Properties predicted by machine learning for known or invented materials (not calculations).

According to ML-r²SCAN+U, RaLa2O4 in Cmcm has an isochoric specific heat at 298 K of 0.277 J/(g K).
According to ML-r²SCAN+U, MnNbF6 in P-1 has an isochoric specific heat at 298 K of 0.644 J/(g K).
At the ML-r²SCAN+U level, MnCrAsO6 in P4_2nm, no. 102 shows an isochoric specific heat at 298 K of 0.545 J/(g K).
At the ML-r²SCAN+rVV10 level, TlPuTe4 in P4/nbm, no. 125 shows an isochoric specific heat at 298 K of 0.156 J/(g K).
At the ML-DFT (r2SCAN) level, Os2Cu3Sb4 in P6_3/mmc, no. 194 shows an isochoric specific heat at 298 K of 0.204 J/(g K).
According to ML-r²SCAN+rVV10, CsDySe2 in R-3m, no. 166 has an isochoric specific heat at 298 K of 0.215 J/(g K).
At the ML-DFT (r2SCAN) level, NaInP2S6 in Fdd2, no. 43 shows an isochoric specific heat at 298 K of 0.551 J/(g K).
According to ML-r²SCAN+U, Ca2CrTeO6 in C2/c, no. 15 has an isochoric specific heat at 298 K of 0.541 J/(g K).
At the ML-r²SCAN+rVV10 level, Rb2PdTe2 in Immm, no. 71 shows an isochoric specific heat at 298 K of 0.225 J/(g K).
According to ML-DFT (r2SCAN), Ca11Sc2Ta2MnO20 in C2, no. 5 has an isochoric specific heat at 298 K of 0.564 J/(g K).
According to ML-DFT (r2SCAN), Ca2Ti3S8 in C2/m, no. 12 has an isochoric specific heat at 298 K of 0.613 J/(g K).
At the ML-DFT (r2SCAN) level, YScCdTe4 in Fd-3m, no. 227 shows an isochoric specific heat at 298 K of 0.225 J/(g K).